Task: estimate the ML-r2SCAN result for amorphous Zr41Se32S27 (remark: a learned potential made the glass).
Answer: static relative permittivity 21.7